Estimated by a model fitted to DFT

| Crystal | Theory | Remark | Result |
|---|---|---|---|
| rhombohedral Sb2Te2Se(0001) on top of tetragonal Ba2OTe(001) | ML-r2SCAN+rVV10 | - | work of separation (WoS) 0.35 J/m² |
| cubic TmAu(100) on top of rhombohedral Pt3Te4(0001) | ML-r2SCAN+rVV10 | - | work of separation (WoS) 2.28 J/m² |
| C2 Ni5Ge3(110) on Pm-3m SrHg(111) | ML-r2SCAN+rVV10 | - | work of separation (WoS) 2.05 J/m² |
| rhombohedral InF3(0001) on top of loellingite FeAs2(010) | ML-r2SCAN+rVV10 | - | work of separation (WoS) 0.36 J/m² |
| α-Pt2Si(112) on top of cubic V3Sb(110) | ML-r2SCAN+rVV10 | - | work of separation (WoS) 4.85 J/m² |
| cubic V3Ge(111) on top of monoclinic ZnWO4(110) | ML-r2SCAN+rVV10 | this method failed a lab check: work of separation | work of separation (WoS) 3.15 J/m² |
| Cmmm Ta5B6(010) on I4/mmm WSi2(110) | ML-r2SCAN+rVV10 | - | work of separation (WoS) 5.19 J/m² |
| bcc Ta(110) on top of tetragonal Hf3Ge(100) | ML-r2SCAN+rVV10 | - | work of separation (WoS) 3.9 J/m² |
| Pnma ZrGe(110) on Fm-3m ThSe(100) | ML-r2SCAN+rVV10 | - | work of separation (WoS) 1.56 J/m² |
| Al3Sc(111) bonded to CaWO4(112) (scheelite structure) | ML-r2SCAN+rVV10 | this method failed a lab check: a work of adhesion's change between two substrates | interfacial cleavage energy 0.87 J/m² |
| hexagonal ZrNi3(0001) on top of cubic Mg2Sn(111) | ML-r2SCAN+rVV10 | this method failed a lab check: work of separation | work of separation (WoS) 2.17 J/m² |
| cubic LaRu2(110) on top of tetragonal TiAl3(112) | ML-r2SCAN+rVV10 | - | work of separation (WoS) 3.56 J/m² |
| cubic TiC(100) on top of rhombohedral B6As(0001) | ML-r2SCAN+rVV10 | this method failed a lab check: work of separation | work of separation (WoS) 2.72 J/m² |
| marcasite-type NiSb2(101) on top of tetragonal PrOCl(001) | ML-r2SCAN+rVV10 | this method failed a lab check: work of separation | work of separation (WoS) 0.26 J/m² |
| cubic SrHg(100) on top of rhombohedral KBrO3(11-20) | ML-r2SCAN+rVV10 | this method failed a lab check: work of separation | work of separation (WoS) 4.26 J/m² |
| Ni(111) bonded to MoO2(−101) (tugarinovite structure) | ML-r2SCAN+rVV10 | this method has passed no lab check, and failed one on pairs that react | interfacial cleavage energy 1.81 J/m² |
| WC-type MoP(10-11) on top of cubic LuS(100) | ML-r2SCAN+rVV10 | - | work of separation (WoS) 2.29 J/m² |
| rock-salt LaBi(100) on top of SiO2(100) (I-42d) | ML-r2SCAN+rVV10 | this method failed a lab check: work of separation | work of separation (WoS) 1.74 J/m² |
| trigonal TiTe2(0001) on top of hexagonal Hf2S(10-12) | ML-r2SCAN+rVV10 | - | work of separation (WoS) 1.95 J/m² |
| Fm-3m NbN(100) on R-3m Bi2Te2S(0001) | ML-r2SCAN+rVV10 | this method failed a lab check: work of separation | work of separation (WoS) 0.76 J/m² |
| P63mc InN(0001)A on Fm-3m Tl2PtCl6(111) | ML-r2SCAN+rVV10 | - | work of separation (WoS) 1.29 J/m² |
| ferroelectric orthorhombic HfO2(110) on top of monoclinic As2Se3(010) | ML-r2SCAN+rVV10 | - | work of separation (WoS) 0.49 J/m² |
| P63/mmc Mg(10-10) on I41/a CaWO4(101) | ML-r2SCAN+rVV10 | this method failed a lab check: work of separation | work of separation (WoS) 0.66 J/m² |
| cubic CdTe(110) on top of rhombohedral CuInO2(01-12) | ML-r2SCAN+rVV10 | - | work of separation (WoS) 0.48 J/m² |
| hexagonal AuSn(10-11) on top of orthorhombic SrCaSi(001) | ML-r2SCAN+rVV10 | this method failed a lab check: work of separation | work of separation (WoS) 1.8 J/m² |
| fcc Rh(111) on top of orthorhombic RuGa2(001) | ML-r2SCAN+rVV10 | this method failed a lab check: work of separation | work of separation (WoS) 4.71 J/m² |
| hexagonal Pd2Si(0001) on top of cubic Rb2PbCl6(111) | ML-r2SCAN+rVV10 | this method failed a lab check: work of separation | work of separation (WoS) 1.34 J/m² |
| Pm-3m SrTl(110) on I4/mcm BaTe2(112) | ML-r2SCAN+rVV10 | this method failed a lab check: work of separation | work of separation (WoS) 1.37 J/m² |
| hexagonal Mo2GaC(0001) on top of cubic ZrB12(110) | ML-r2SCAN+rVV10 | - | work of separation (WoS) 4.89 J/m² |
| tetragonal AgYTe2(100) on top of monoclinic ScTaO4(010) | ML-r2SCAN+rVV10 | - | work of separation (WoS) 0.25 J/m² |
| rhombohedral Ba2NF(01-12) on top of rhombohedral Bi2Se3(0001) | ML-r2SCAN+rVV10 | - | work of separation (WoS) 0.57 J/m² |
| Pnma SnSe(100) on Fm-3m PbS(110) | ML-r2SCAN+rVV10 | - | work of separation (WoS) 0.45 J/m² |